Machine-learning estimates, not calculations

| formula | case | method | hopping barrier for long-range diffusion [eV] |
|---|---|---|---|
| monoclinic HfO2 | Re_int in charge state +1 | ML-estimated HSE06 | 3.23 |